crystal & symmetry & method & imaginary dielectric function ε_2 (interband only) at 1.25 eV \\
\hline
LaBi2 & #191 & ML-r2SCAN & 22.9 \\
AlTaRu6 & #38 & ML-r2SCAN & 51.3 \\
LaAl2Zn9 & #166 & ML-r2SCAN & 54.1 \\
SeP2 & #12 & ML-r²SCAN+rVV10 & 3.85 \\
Sc6GeS5 & #12 & ML-r2SCAN & 1.92 \\
Zr3CoGa & #12 & ML-r2SCAN & 33.7 \\
NdCuAu3 & #71 & ML-r2SCAN & 26.6 \\
Th4In3Sn & #123 & ML-r2SCAN & 32.6 \\
La2ZnGa10 & #139 & ML-r2SCAN & 40.0 \\
La2Pt4Zn3Si & #115 & ML-r2SCAN & 29.8 \\
ThCuTc2MoPd & #115 & ML-r2SCAN & 42.2 \\
RhIr2Te5 & I4/mmm & ML-r2SCAN & 19.0 \\
Sc3Pd2In & #123 & ML-r2SCAN & 14.8 \\
LaZn2 & #227 & ML-r2SCAN & 44.0 \\
FeIr3N6 & #65 & ML-r²SCAN+U & 16.8 \\
Pd4AgGa15 & #123 & ML-r2SCAN & 50.1 \\